crystal & symmetry & case & method & remark & result \\
\hline
melt-quenched amorphous TeO2-SiO2-TiO2 (23 mol% SiO2 and 10 mol% TiO2, balance TeO2) & - & - & ML-r²SCAN with HSE06's shift & a learned potential made the glass; this method failed a lab check & predicted Tauc gap energy E_T 3.66 eV \\
triclinic Na2TaNbN4 & P1 & - & ML-r2SCAN & - & bulk elastic modulus 89 GPa \\
Y4Hf2C2SI5Br & Imm2 & - & ML-HSE06 & - & predicted bandgap 0.00 eV \\
tetragonal Ta5Pd3 & I4/mcm & (213) slab & ML-r2SCAN & - & work function Φ 4.23 eV \\